{"compound": "rhombohedral calcium titanium oxide CaTiO3", "space_group": "#167", "system": "T = 300 K", "method": "ML-DFT (r2SCAN)", "median lifetime of heat-carrying phonons [ps]": 0.7}